Estimated by a model fitted to DFT

MoC(10-10) on tetragonal BaTiO3(110) by ML-predicted r2SCAN+rVV10 (remark: this method failed a lab check: work of separation) → ideal work of separation (W_sep) 1.77 J/m2
PtCoO2(0001) on Ti2AlN(0001) by ML-predicted r2SCAN+rVV10 → ideal work of separation (W_sep) 7.86 J/m2
Pm-3m TbMg(111) on P63/mmc Mg(10-10) by ML-predicted r2SCAN+rVV10 → ideal work of separation (W_sep) 1.65 J/m2
Mg(0001) on IrO2(101) (rutile structure) by ML-predicted r2SCAN+rVV10 (remark: this method has passed no lab check, and failed one on pairs that react) → separation work 4.02 J/m2
Cu(110) on PtGe2(010) by ML-predicted r2SCAN+rVV10 → ideal work of separation (W_sep) 2.55 J/m2
NiAs(10-11) on Ti2GaN(0001) by ML-predicted r2SCAN+rVV10 → ideal work of separation (W_sep) 4.51 J/m2
TmTl(100) on IrGe(011) by ML-predicted r2SCAN+rVV10 → ideal work of separation (W_sep) 3.56 J/m2
interface between Al(111) and NbN(110) by ML-predicted r2SCAN+rVV10 (remark: this method has passed no lab check, and failed one on pairs that react) → separation work 3.2 J/m2
interface between Mg(0001) and Bi2O3(−101) by ML-predicted r2SCAN+rVV10 (remark: this method failed a lab check: a work of adhesion's change between two substrates) → separation work 1.1 J/m2
NiAl(110) on MgTe2(110) by ML-predicted r2SCAN+rVV10 (remark: this method failed a lab check: work of separation) → ideal work of separation (W_sep) 1.34 J/m2
Pnnm CuSe2(101) on P4/mmm PdHg(111) by ML-predicted r2SCAN+rVV10 → ideal work of separation (W_sep) 1.38 J/m2
P4/mmm BaNb4O6(001) on I4/mcm Ta2Si(101) by ML-predicted r2SCAN+rVV10 → ideal work of separation (W_sep) 1.87 J/m2